Estimated by a model fitted to DFT

Calculations on Pd migration by the vacancy mechanism in Rh in Fm-3m (fcc, on Rh's site, paired with a vacancy of Rh) with ML-estimated DFT (r2SCAN) yield a migration barrier of 1.81 eV. Calculations on diffusion of interstitial manganese in wurtzite ZnO in P6$_{3}$mc (3+ charge state) with ML-predicted DFT (r2SCAN) yield a migration barrier of 0.89 eV. Calculations on diffusion of interstitial vanadium in 3C-SiC in F-43m (2+ charge state) with surrogate DFT (r2SCAN) yield a migration barrier of 2.82 eV. With ML-DFT (r2SCAN), we obtain for diffusion of interstitial nickel in rutile TiO$_{2}$ in P4$_{2}$/mnm (neutral charge state) a migration barrier of 0.58 eV.